Estimated by a model fitted to DFT

estimated DFT-HSE06 gives Te on O's site next to a vacancy of O in rutile SnO2 [P42/mnm] a binding energy (positive if they attract) (between neutral defects) of 0.91 eV.
estimated DFT-HSE06 gives B on Hf's site next to interstitial Cu in monoclinic HfO2 [P21/c] (remark: shallow levels aren't counted) a transition level above valence band (+2/+1) of 0.88 eV.